Approximate values from a learned model for real and hypothetical materials (not calculations)

Compound & Symmetry & Functional & Maximum d_33 over all directions [pC/N] \\
\hline
Cd7Zn18Mg8Se28S5 & #121 & ML-r2SCAN meta-GGA & 2.5 \\